Learned estimates of DFT results for real and hypothetical materials (not simulated directly)

MgNi4O5 (Immm)
functional: ML-r2SCAN+U
mass density: 6.11 g cm⁻³